Estimates, from a fitted model

ML-estimated Young modulus [GPa]:
tetragonal Ni2Ru (I4/mcm) = 292
NaTaAs2 = 59
Tm3Mo2Li3O12 = 146
Ba2CrTa3O11 = 184
Sc2Ge2O7 = 185
Yb3SbS7 = 72
Al0.45V0.33Fe0.011Co0.209 = 226
Sc0.76Yb1.24Si2O7 = 198
LuZrTaSiS4 = 138
Tb2CdSi2 = 146
AlFe3N = 327
Ti0.93Hf0.07C = 449
Ca3MnGe3H = 89
Mn0.39Co0.61B = 344
MnPRh5 = 257
TmGa3Pt6 = 164